Predictions of a model fitted to DFT for real and hypothetical materials (not first-principles results)

With ML-r2SCAN+rVV10, we obtain for amorphous Hf41Al32B14P13 oxide (remark: a learned potential made the glass) a Young's modulus of elasticity of 114 GPa.

Calculations on Al1 Zr3 (Cmcm, #63) with ML-r2SCAN yield a ħω_p of 2.7 eV.

Calculations on Li2SrNiH8 (P-3m1) with ML-r2SCAN yield a mh* of 0.6 mₑ.

Calculations on the (10-10) surface of Hf2GeC (P63/mmc) with ML-r2SCAN yield a sulfur adsorption energy calculated with the r²SCAN functional of -2.1 eV.